## ML HfSe2 contacted by HfTe2
ML-r2SCAN+rVV10 results
unrelaxed work of separation: 0.2 J/m²

## monolayer antimonene on Cu(110)
ML-r2SCAN+rVV10 results
unrelaxed work of separation: 1.3 J/m²

## ML BiOCl contacted by PtTe
ML-r2SCAN+rVV10 results
unrelaxed work of separation: 0.2 J/m²

## ML SnS2 contacted by TiS2
ML-r2SCAN+rVV10 results
unrelaxed work of separation: 0.2 J/m²

## ML phosphorene contacted by Ca2N
ML-r2SCAN+rVV10 results
unrelaxed work of separation: 1.8 J/m²

## monolayer α-In2Se3 (tetrahedral In down) on HfN(100)
ML-r2SCAN+rVV10 results
unrelaxed work of separation: 2.1 J/m²

## ML GaTe contacted by As(01-12)
ML-r2SCAN+rVV10 results
unrelaxed work of separation: 0.3 J/m²

## ML SnSe contacted by ZrSiS
ML-r2SCAN+rVV10 results
unrelaxed work of separation: 0.4 J/m²